Predictions of a model fitted to DFT for possibly hypothetical materials (not first-principles results)

formula	theory	remark	result
RhSn on InAs(001)	ML-r²SCAN with HSE06 band edges	this method failed a lab check	barrier height ΦBn -0.36 eV
KTbS2 (10-14)/MgS (100) interface	ML-r²SCAN+rVV10 with HSE06 band edges	4f levels left out	VBO (KTbS2 − MgS) 0.14 eV